ML estimates for real and hypothetical materials.

We ran ML-r2SCAN with HSE06's shift on silicon yttrium zirconium oxynitride glass (Y/(Si+Y+Zr) = 0.11, Zr/(Si+Y+Zr) = 0.1, N/(N+O) = 0.55) (remark: a learned potential made the glass; this method failed a lab check) and found that its refractive index at 633 nm is 1.949.